Learned estimates of DFT results for real and hypothetical materials (not first-principles results).

Calculations on vacancy-mediated O self-diffusion in rhombohedral CuTiO3 (R3c, rhombohedral) (ion charge: -2, path: the easiest) with ML-r²SCAN on a learned potential's paths yield a migration energy of 0.68 eV. Calculations on La8GaPd4Rh4Au3 (P-1) with ML-r²SCAN yield a bulk modulus of 81 GPa. Calculations on the Ta (100)–monolayer MoSi2N4 interface with ML-r²SCAN+rVV10 yield a work per unit area to rigidly separate the interface of 0.86 J/m^2. Calculations on Al0.8125Ga0.1875As0.9375Sb0.0625/Al0.875Ga0.125As0.875P0.125 on InP(110) with ML-HSE06 + SOC (remark: this method failed a lab check) yield a conduction band offset (Al0.875Ga0.125As0.875P0.125 relative to Al0.8125Ga0.1875As0.9375Sb0.0625) of -0.08 eV.